Surrogate-model predictions

ML-predicted r2SCAN+rVV10 predicts that hexagonal Ru (10$\bar{1}$0)/skutterudite IrAs$_3$ (100) (remark: this method failed a lab check: work of separation) has a work of separation of 3.31 J/m^2.

ML-predicted r2SCAN+rVV10 gives orthorhombic NiSi (001)/scheelite HfGeO$_4$ (001) (remark: this method failed a lab check: work of separation) a work of separation of 1.33 J/m^2.

ML-predicted r2SCAN+rVV10 gives P4/nmm TaMoN(001) on R3c BiFeO3(11-20) (remark: this method failed a lab check: work of separation) a work of separation of 2.03 J/m^2.

ML-predicted r2SCAN+rVV10 gives P6/mmm YCu5(0001) on P42/mbc SeO2(100) (remark: this method failed a lab check: work of separation) a work of separation of 2.7 J/m^2.

ML-predicted r2SCAN+rVV10 predicts that hexagonal Sr (0001)/TiSi$_2$ (111) (Fddd) has a work of separation of 1.88 J/m^2.

ML-predicted r2SCAN+rVV10 predicts that tetragonal MnAl (201)/NaCl-type TbAs (100) has a work of separation of 1.98 J/m^2.

ML-predicted r2SCAN+rVV10 gives Au (111) on TaB (101) (remark: this method has passed no lab check, and failed one on pairs that react) a work of separation of 2.88 J/m^2.

ML-predicted r2SCAN+rVV10 gives Pnma Sr3SiO(010) on Fm-3m SrSe(100) a work of separation of 0.65 J/m^2.

ML-predicted r2SCAN+rVV10 gives Fm-3m Tl2PtCl6(110) on Pa-3 MgTe2(110) a work of separation of 0.46 J/m^2.

ML-predicted r2SCAN+rVV10 predicts that cubic SrPd$_2$ (111)/pyrite-type PdSb$_2$ (100) has a work of separation of 1.93 J/m^2.

ML-predicted r2SCAN+rVV10 gives hexagonal MoC (11$\bar{2}$0)/cubic SrZrO$_3$ (100) (remark: this method failed a lab check: work of separation) a work of separation of 1.77 J/m^2.

ML-predicted r2SCAN+rVV10 predicts that SiC (110) (F$\bar{4}$3m)/cubic BaS (100) has a work of separation of 1.29 J/m^2.

ML-predicted r2SCAN+rVV10 gives Fd-3m Bi2Ru2O7(110) on Cc Cu2SiS3(010) (remark: this method failed a lab check: work of separation) a work of separation of 1.87 J/m^2.

ML-predicted r2SCAN+rVV10 gives P-3m1 ZrTe2(0001) on P63/mmc Ru(0001) a work of separation of 1.54 J/m^2.

ML-predicted r2SCAN+rVV10 gives stannite-type Cu$_2$CdGeTe$_4$ (001)/B1 KF (100) a work of separation of 0.28 J/m^2.

ML-predicted r2SCAN+rVV10 predicts that P63/mmc Cr2AlC(0001) on I4/mmm In(101) has a work of separation of 3.02 J/m^2.